Neural-network predictions for known or invented materials

When the C₂₃H₃₂N₄(010) surface [No. 1] is calculated with ML-r2SCAN+rVV10, the γ_surf is 0.08 J m-2.